Estimated by a model fitted to DFT

According to ML-estimated HSE, the (C_O + C_O) complex in argutite (GeO2) (remark: shallow levels aren't counted) has an E(−/2−) - E_VBM of 3.58 eV. According to ML-estimated HSE, migration of the Ti interstitial in tetragonal ZrO2 (q=+2) has a migration barrier of 2 eV. At the ML-estimated HSE level, the (Li_Hf + H_i) complex in monoclinic HfO2 [P21/c] (remark: shallow levels aren't counted) shows an E(2−/4−) - E_VBM of 5.01 eV. At the estimated r²SCAN level, C-vacancy-assisted migration of C-site N in 4H-SiC (q=0) shows a migration barrier of 3.66 eV. At the estimated HSE level, the (C_i + Ni_i) complex in diamond (C) shows a binding energy for neutral defects (isolated defects minus complex) of 3.05 eV. According to ML-estimated HSE, the (P_Cd + C_i) complex in CdTe has a binding energy for P_Cd (q = +1) + C_i (q = 0) → (P_Cd-C_i) (q = +1) (isolated defects minus complex) of 0.99 eV. According to estimated HSE, Ag on Al's site next to interstitial Cu in α-Al2O3 [R-3c] has a binding energy for Ag_Al (q = -1) + Cu_i (q = +2) → (Ag_Al-Cu_i) (q = +1) (isolated defects minus complex) of 1.77 eV. At the surrogate HSE level, a Mn-on-Ga substitution next to a vanadium interstitial in GaN (remark: shallow levels aren't counted) shows an E_CBM - E(2+/+) of 1.88 eV. According to ML-predicted HSE, As on P's site next to a vacancy of In in zinc-blende InP [F-43m] has a binding energy for As_P (q = 0) + V_In (q = -1) → (As_P-V_In) (q = -1) (isolated defects minus complex) of 0.64 eV. At the surrogate r²SCAN level, migration of the Mg interstitial in tetragonal SnO (q=+2) shows a migration barrier of 0.69 eV. According to estimated HSE, Sr on Zn's site next to interstitial Cr in wurtzite ZnO [P63mc] has a binding energy for Sr_Zn (q = 0) + Cr_i (q = +1) → (Sr_Zn-Cr_i) (q = +1) (isolated defects minus complex) of 0.09 eV. At the surrogate HSE level, the (Be_Sn + H_i) complex in rutile SnO2 shows a binding energy for Be_Sn (q = -1) + H_i (q = +1) → (Be_Sn-H_i) (q = 0) (isolated defects minus complex) of 1.3 eV. At the ML-r²SCAN level, Mn migration by the interstitial mechanism in Cu2O [Pn-3m] (cuprite, charge 0) shows a migration barrier of 0.49 eV. At the ML-HSE level, the (O_F + C_i) complex in cubic CaF2 (remark: shallow levels aren't counted) shows an acceptor ionization energy (0/−) of 5.79 eV. At the ML-estimated HSE level, the (C_N + Y_Si) complex in sinoite (Si2N2O) shows a binding energy for C_N (q = +1) + Y_Si (q = +1) + h⁺ → (C_N-Y_Si) (q = +3) (isolated defects minus complex) of 1.43 eV. At the estimated HSE level, the (Ge_Si + Pd_Si) complex in zinc-blende SiGe (an ordered alloy) shows a binding energy for Ge_Si (q = 0) + Pd_Si (q = +1) → (Ge_Si-Pd_Si) (q = +1) (isolated defects minus complex) of 0.04 eV. At the surrogate HSE level, Ni on Ti's site next to W on Sr's site in tetragonal SrTiO3 [I4/mcm] shows a binding energy for Ni_Ti (q = 0) + W_Sr (q = +4) → (Ni_Ti-W_Sr) (q = +4) (isolated defects minus complex) of 0.21 eV. At the ML-estimated HSE level, the (H_i + Na_i) complex in Ge shows a binding energy for Fermi energy at the conduction band edge (isolated defects minus complex) of 0.84 eV. At the ML-HSE level, the (Ge_La + N_O) complex in A-type La2O3 shows a binding energy for Ge_La (q = +1) + N_O (q = +4) → (Ge_La-N_O) (q = +5) (isolated defects minus complex) of 0.96 eV. At the ML-estimated HSE level, the (Cu_Si + Mg_Si) complex in α-quartz SiO2 [P3221] shows a binding energy for Fermi energy at mid-gap (isolated defects minus complex) of -0.24 eV. According to ML-HSE, the (Ga_B + Mg_B) complex in hexagonal BN has a binding energy for Ga_B (q = 0) + Mg_B (q = 0) → (Ga_B-Mg_B) (q = 0) (isolated defects minus complex) of 0.5 eV. According to ML-predicted HSE, the (Zr_Zn + V_Zn) complex in ZnTe has a binding energy for Zr_Zn (q = 0) + V_Zn (q = -2) → (Zr_Zn-V_Zn) (q = -2) (isolated defects minus complex) of 0.23 eV. According to estimated HSE, Be on In's site next to La on In's site in bixbyite In2O3 [Ia-3] has a binding energy for Be_In (q = -1) + La_In (q = 0) → (Be_In-La_In) (q = -1) (isolated defects minus complex) of 0.39 eV. According to surrogate HSE, the (F_O + P_O) complex in HfZrO4 [Pc] (an ordered alloy) has a binding energy for F_O (q = +1) + P_O (q = +1) → (F_O-P_O) (q = +2) (isolated defects minus complex) of 0.15 eV. At the estimated HSE level, the (Be_Si + K_i) complex in beta-Si3N4 [P63/m] (remark: shallow levels aren't counted) shows an E(+/0) - E_VBM of 0.21 eV. At the ML-predicted r²SCAN level, migration of the Si interstitial in bulk 2H-MoS2 (q=-2) shows a migration barrier of 1.12 eV. At the estimated HSE level, the (Cd_Ce + C_i) complex in ceria (CeO2) [Fm-3m] shows a binding energy for neutral defects (isolated defects minus complex) of 5.33 eV. According to estimated HSE, F on O's site next to interstitial Co in MgO [Fm-3m] (remark: shallow levels aren't counted) has an E(4+/3+) - E_VBM of 0.5 eV. At the ML-r²SCAN level, Si-vacancy-assisted migration of Si-site Ga in fluorite-type CoSi2 shows a migration barrier of 1.92 eV. According to ML-estimated HSE, the (F_O + Y_Si) complex in hafnon (HfSiO4) has a binding energy for F_O (q = +1) + Y_Si (q = 0) → (F_O-Y_Si) (q = +1) (isolated defects minus complex) of 1.03 eV. According to ML-estimated HSE, the (Si_Ti + Fe_i) complex in anatase TiO2 [I41/amd] has a binding energy for Si_Ti (q = +1) + Fe_i (q = +3) → (Si_Ti-Fe_i) (q = +4) (isolated defects minus complex) of 0.3 eV. At the estimated HSE level, the (As_N + Be_Al) complex in AlN (remark: shallow levels aren't counted) shows an E(2+/+) - E_VBM of 0.98 eV.